Estimates from a network trained on simulations for real and hypothetical materials

Q: What does an ML model of a learned potential give for melt-quenched amorphous Si$_{0.55}$Mg$_{0.45}$O$_{1.05}$N$_{0.33}$?
A: The density is 2.73 g/cm³.

Task: estimate the ML model of a learned potential result for melt-quenched amorphous Si$_{0.74}$Ta$_{0.26}$O$_{1.2}$N$_{0.62}$.
Answer: density 4.06 g/cm³

Task: estimate the ML model of a learned potential result for melt-quenched amorphous Sc$_{2}$O$_{3}$-doped SiO$_{2}$ (22 mol% Sc$_{2}$O$_{3}$).
Answer: density 2.67 g/cm³

Q: What does an ML model of a learned potential give for melt-quenched amorphous Al$_{2}$O$_{3}$/Y$_{2}$O$_{3}$-doped SiO$_{2}$ (12.2 mol% Al$_{2}$O$_{3}$ and 4.1 mol% Y$_{2}$O$_{3}$)?
A: The density is 2.47 g/cm³.

Q: What does an ML model of a learned potential give for melt-quenched amorphous Si$_{0.54}$Ta$_{0.24}$Ti$_{0.22}$O$_{1.46}$N$_{0.44}$?
A: The density is 4.06 g/cm³.

Q: What does an ML model of a learned potential give for melt-quenched amorphous Sc$_{2}$O$_{3}$-doped GeO$_{2}$ (13.6 mol% Sc$_{2}$O$_{3}$)?
A: The density is 3.51 g/cm³.

Task: estimate the ML model of a learned potential result for melt-quenched amorphous Si$_{0.79}$Ti$_{0.21}$O$_{1.26}$N$_{0.49}$.
Answer: density 2.73 g/cm³

Task: estimate the ML model of a learned potential result for amorphous Sb24Ge25As6Se45.
Answer: density 4.98 g/cm³